ML-r2SCAN+rVV10 with HSE06 band edges predicts that 1L WS$_{2}$ on a CoSi$_{2}$(110) electrode (remark: this method failed a lab check) has an n-type barrier height of 0.8 eV.
ML-r2SCAN+rVV10 with HSE06 band edges gives 1L MoSi$_{2}$N$_{4}$ on a Td-WTe$_{2}$ electrode (remark: this method failed a lab check) an n-type barrier height of 0.9 eV.
ML-r2SCAN+rVV10 with HSE06 band edges predicts that 1L SnO on a TiTe$_{2}$ electrode (remark: this method failed a lab check) has an n-type barrier height of 2.7 eV.
ML-r2SCAN+rVV10 with HSE06 band edges predicts that monolayer PdS2 on Ni(100) (remark: this method failed a lab check) has an n-type barrier height of 0.8 eV.
ML-r2SCAN+rVV10 with HSE06 band edges predicts that 1L MoSi$_{2}$N$_{4}$ on a TaC(100) electrode (remark: this method failed a lab check) has an n-type barrier height of 0.0 eV.
ML-r2SCAN+rVV10 with HSE06 band edges predicts that 1L MoSi$_{2}$N$_{4}$ on a Ta(110) electrode (remark: this method failed a lab check) has an n-type barrier height of 0.6 eV.
ML-r2SCAN+rVV10 with HSE06 band edges gives 1L MoSSe (S side down) on a Pb(111) electrode (remark: this method failed a lab check) an n-type barrier height of 0.2 eV.
ML-r2SCAN+rVV10 with HSE06 band edges predicts that 1L h-BN on an In(101) electrode (remark: this method failed a lab check) has an n-type barrier height of 2.5 eV.
ML-r2SCAN+rVV10 with HSE06 band edges predicts that 1L WSe$_{2}$ on a MoSi$_{2}$(110) electrode (remark: this method failed a lab check) has an n-type barrier height of 0.6 eV.
ML-r2SCAN+rVV10 with HSE06 band edges predicts that monolayer ZrNCl on Tl(0001) (remark: this method failed a lab check) has an n-type barrier height of 0.1 eV.
ML-r2SCAN+rVV10 with HSE06 band edges predicts that 1L antimonene on a Bi(01-12) electrode (remark: this method failed a lab check) has an n-type barrier height of 0.7 eV.
ML-r2SCAN+rVV10 with HSE06 band edges gives 1L α-In$_{2}$Se$_{3}$ (tetrahedral In down) on a Nb(110) electrode (remark: this method failed a lab check) an n-type barrier height of 0.5 eV.